Estimated by a model fitted to DFT

ML-predicted r2SCAN+rVV10 run on rhombohedral BiI3(01-12) grown on stannite-type Cu2CdSnTe4(101) finished: work of separation = 0.3 J/m²
ML-predicted r2SCAN+rVV10 run on Fm-3m Al(100) on P63/mcm Y5Ge3(10-10) finished: work of separation = 2.2 J/m²
ML-predicted r2SCAN+rVV10 run on hexagonal Zn(0001) grown on orthorhombic SrCaSi(100) (remark: this method failed a lab check: work of separation) finished: work of separation = 1.3 J/m²
ML-predicted r2SCAN+rVV10 run on body-centered cubic K(111) grown on β-Co(100) finished: work of separation = 1.1 J/m²
ML-predicted r2SCAN+rVV10 run on cubic CoGa(110) grown on orthorhombic Ru5Si3(110) finished: work of separation = 4 J/m²
ML-predicted r2SCAN+rVV10 run on P-6m2 TaN(10-11) on Fm-3m SnTe(111) (remark: this method failed a lab check: work of separation) finished: work of separation = 2.5 J/m²
ML-predicted r2SCAN+rVV10 run on cubic AuZn(110) grown on cubic ZnSe(110) (remark: this method failed a lab check: work of separation) finished: work of separation = 0.9 J/m²
ML-predicted r2SCAN+rVV10 run on face-centered cubic Au(111) grown on tetragonal Sm2O2Te(101) (remark: this method failed a lab check: work of separation) finished: work of separation = 1 J/m²